Approximate values: calculated results with some random noise added.

For AlN on GaN(0001) with H incorporated interstitially at the interface (2.85·10¹⁴ at./cm²), the energy of an interstitial in GaN away from the interface, relative to the main interface site expected from approximate HSE06 is 0.12 eV.
Evaluating the Eb (energy cost of separating the pair) for (Y_Hf-H_i)^{+1} from Y_Hf^{0} + H_i^{+1} for Y substituting for Hf paired with an interstitial H atom in o-hafnium dioxide (Pca21, orthorhombic) with approximate r2SCAN gives about 0.12 eV.
In the case of orthorhombic Sb2S3(101)/rhombohedral Sr2NI(10-11), the barrier height for holes going from Sb2S3 to Sr2NI from approximate r2SCAN+rVV10 with HSE06 band edges is -0.84 eV.
Approximate r2SCAN predicts the E(impurity at interface) − E(impurity in bulk Si) for magnesium occupying the silicon site at the interface of GaP grown on (001)-oriented silicon (0.84·10¹⁴ at./cm²) to be about -1.93 eV.
Property: (-2/-1) double acceptor level above the valence band; system: Si substituting for Zr in monoclinic zirconium oxide (P21/c, monoclinic) (remark: some electrons of Si_Zr(-2) may be the host's own); approximate HSE06 value: about 4.78 eV.
What does approximate HSE06 give for the Eb (energy cost of separating the pair) for (C_S-F_S)^{-1} from C_S^{-1} + F_S^{0} of C substituting for S paired with F substituting for S in 2H-molybdenum(IV) sulfide (P63/mmc, hexagonal)? about 1.07 eV.
With the approximate HSE06 functional, the energy to transfer the dopant from the Si0.5Ge0.5 interior to the interface for B in place of Ge or Si at the interface of Si0.5Ge0.5 on Si(001) (1.69×10¹⁴ per cm²) (remark: the alloy is an ordered stand-in) works out to 0.06 eV.
Property: Eb (energy cost of separating the pair) for neutral defects; system: O substituting for N paired with a B vacancy defect in cubic boron nitride; approximate HSE06 value: 6.41 eV.
Turning to R3m BaTiO3(11-20) on F-43m ZnSe(110), the approximate r2SCAN+rVV10 ideal work of separation (W_sep) amounts to about 1.7 J/m2.
